Surrogate-model predictions for known or invented materials:

Formula; Space group; Case; Functional; Remark; Result
Rb2Tl8SiBr7F6; P1; -; ML-r2SCAN+rVV10; -; electron effective mass 1.53 m_0
ZnBe2S3 (010) surface; Fdd2; from the bulk band edges; ML-DFT-HSE06; -; ionization potential 6.85 eV
Cu(110)/monolayer SnSe; -; -; ML-r2SCAN+rVV10; -; work per unit area to rigidly separate the interface 1.56 J/m^2
YTa3N6 (10-2) surface; P2_1/m; -; ML-DFT-r2SCAN; -; ionization potential 5.58 eV
Si3GeSe8; I4_1/acd; -; ML-r2SCAN+rVV10; -; shear modulus 11.9 GPa
BaGa4O7; Pmn2_1; K-for-Ba substitution; ML-DD-RSH-CAM; further charges may be stable; acceptor ionization energy (0/−) 2.27 eV
Mn5AgAs2; I4/mcm; -; ML-r2SCAN+rVV10; -; shear modulus 40.9 GPa
SnGe2F6; C2/c; -; ML-r2SCAN+rVV10; -; hole effective mass 2.44 m_0
zincblende BeO; -; O vacancy migration, ion charge: -2, path: the easiest; ML-r2SCAN on a learned potential's paths; -; migration barrier 2.66 eV
SmSF; P4/nmm; (101) surface; ML-DFT-r2SCAN; -; E_surf 0.87 J/m^2
TiPd4As2; P4_2/mnm; -; ML-r2SCAN, quasi-harmonic to first order; -; r²SCAN orientation-averaged coefficient of linear thermal expansion at 300 K 13.5 ×10⁻⁶ K⁻¹
non-crystalline As39Te35Hf26; -; -; ML-r2SCAN+rVV10; a learned potential made the glass; E 37.5 GPa
Pd; Fm-3m; dilute Sn solute; ML-DFT-r2SCAN; -; solution enthalpy referenced to the pure solute element -2.04 eV
Zr5Ga7C10; R-3m; interstitial Ga diffusion, path: the easiest; ML-r2SCAN on a learned potential's paths; -; migration barrier 0.96 eV
a-ZrO2 with a NbCa overlayer; -; -; ML-DFT-r2SCAN; a learned potential made the glass; unrelaxed Wad 3.25 J/m^2
Ba2OTe(001)/CsO(013) heterojunction; -; -; ML-r2SCAN+rVV10 with HSE06 band edges; -; valence band offset of the film with respect to the substrate -1.56 eV